{"compound": "Co4NbRh5", "space_group": "P4/mmm", "method": "ML-DFT-r2SCAN", "compression modulus [GPa]": 224}
{"compound": "tetragonal Bi2 Mg6 O9", "space_group": "P4₂/mcm", "method": "ML-DFT-r2SCAN", "compression modulus [GPa]": 98}
{"compound": "orthorhombic Co2 In4 Sn1 Ta4", "space_group": "Amm2", "method": "ML-DFT-r2SCAN", "compression modulus [GPa]": 129}
{"compound": "tetragonal Ag1 In2 Rh9 Te2", "space_group": "P4/mmm", "method": "ML-DFT-r2SCAN", "compression modulus [GPa]": 163}
{"compound": "Sc3Sn5", "space_group": "R3m", "method": "ML-r2SCAN+rVV10", "compression modulus [GPa]": 70}
{"compound": "tetragonal Au1 In1 La1 Zn2", "space_group": "I4mm", "method": "ML-DFT-r2SCAN", "compression modulus [GPa]": 80}
{"compound": "orthorhombic As2 Cr1 Cs2 Na1", "space_group": "Ibam", "method": "ML-r2SCAN+rVV10", "compression modulus [GPa]": 21.7}
{"compound": "tetragonal Au1 F1 O1", "space_group": "P4/nmm", "method": "ML-r2SCAN+rVV10", "compression modulus [GPa]": 49.4}
{"compound": "Zn2W3O8", "space_group": "P63mc", "method": "ML-r2SCAN+U", "compression modulus [GPa]": 193}
{"compound": "orthorhombic Al2 Cu1 Ga2 Sr1", "space_group": "Imm2", "method": "ML-DFT-r2SCAN", "compression modulus [GPa]": 67}
{"compound": "NbWMo", "space_group": "Fmm2", "method": "ML-DFT-r2SCAN", "compression modulus [GPa]": 255}
{"compound": "triclinic Cr4 In7 O24 Ru1 Zn4", "space_group": "P-1", "method": "ML-r2SCAN+U", "compression modulus [GPa]": 185}
{"compound": "Al2SiSe", "space_group": "P-4m2", "method": "ML-r2SCAN+rVV10", "compression modulus [GPa]": 67}
{"compound": "hexagonal Ca2 Ga1 Ni1 Pd8", "space_group": "P-6m2", "method": "ML-DFT-r2SCAN", "compression modulus [GPa]": 124}
{"compound": "tetragonal B2 Ce2 Pt16 Rh2 Si1", "space_group": "I4/mmm", "method": "ML-DFT-r2SCAN", "compression modulus [GPa]": 222}
{"compound": "triclinic Ge1 Mg1 O7 Si2", "space_group": "P1", "method": "ML-r2SCAN+U", "compression modulus [GPa]": 130}
{"compound": "Zn2Sn2As3P", "space_group": "R-3m", "method": "ML-r2SCAN+rVV10", "compression modulus [GPa]": 66}
{"compound": "triclinic La1 Mn3 Nb2", "space_group": "P1", "method": "ML-DFT-r2SCAN", "compression modulus [GPa]": 75}
{"compound": "cubic Ag1 La1 Pt4", "space_group": "F-43m", "method": "ML-DFT-r2SCAN", "compression modulus [GPa]": 173}
{"compound": "monoclinic Al6 Ca2 O11", "space_group": "C2/m", "method": "ML-DFT-r2SCAN", "compression modulus [GPa]": 156}
{"compound": "tetragonal Al1 Cr3 Ru2", "space_group": "P4/mmm", "method": "ML-DFT-r2SCAN", "compression modulus [GPa]": 172}
{"compound": "tetragonal Ac1 K2 N4 Re1", "space_group": "I-4", "method": "ML-DFT-r2SCAN", "compression modulus [GPa]": 47.5}
{"compound": "orthorhombic Eu2 Ge1 In1", "space_group": "Pbcm", "method": "ML-r2SCAN+rVV10", "compression modulus [GPa]": 42.7}
{"compound": "trigonal Ge6 N22 Si6 Ti21", "space_group": "P-3m1", "method": "ML-DFT-r2SCAN", "compression modulus [GPa]": 218}
{"compound": "C8H7SrO9S", "space_group": "P-1", "method": "ML-r2SCAN+rVV10", "compression modulus [GPa]": 32.3}
{"compound": "orthorhombic Al5 Mg2 Ru1 Sc2 Zr2", "space_group": "Cmm2", "method": "ML-DFT-r2SCAN", "compression modulus [GPa]": 95}
{"compound": "cubic As1 Ni1 Tl2", "space_group": "Fm-3m", "method": "ML-DFT-r2SCAN", "compression modulus [GPa]": 54}
{"compound": "ScCu4P2", "space_group": "P42/mnm", "method": "ML-DFT-r2SCAN", "compression modulus [GPa]": 143}
{"compound": "Zr9Os4B", "space_group": "P63/mmc", "method": "ML-DFT-r2SCAN", "compression modulus [GPa]": 155}
{"compound": "NbTi2NS2", "space_group": "P-3m1", "method": "ML-DFT-r2SCAN", "compression modulus [GPa]": 183}
{"compound": "tetragonal As3 La2 Mg1 Pt4", "space_group": "P-4m2", "method": "ML-DFT-r2SCAN", "compression modulus [GPa]": 125}
{"compound": "tetragonal Hf2 Ir3 La8 Pd3", "space_group": "I4/mmm", "method": "ML-DFT-r2SCAN", "compression modulus [GPa]": 62}